Task: estimate the ML-r2SCAN+rVV10 result for 48MgO-31SnO2-21HfO2 glass (mol%) (remark: a learned potential made the glass).
Answer: formation energy relative to the pure elements -2.69 eV/atom

Q: What does ML-r2SCAN give for B3InS6 in Pnnm?
A: The mh* is 1.61 m_0.